Machine-learning estimates, not calculations

We ran ML-DFT-HSE06 on Ba on Hf's site next to interstitial Cr in monoclinic HfO2 (P21/c) (remark: shallow levels aren't counted) and found that its (2−/3−) charge transition level above the VBM is 5.35 eV.

When the B–B complex (B_Al–B_Al) in sapphire (alumina) is calculated with surrogate DFT-HSE06 (remark: shallow levels aren't counted), the (3−/4−) charge transition level above the VBM is 8.1 eV.

We ran ML-predicted DFT-HSE06 on Li on Ga's site next to Y on Ga's site in beta-Ga2O3 (C2/m) (remark: shallow levels aren't counted) and found that its (0/−) charge transition level above the VBM is 1.58 eV.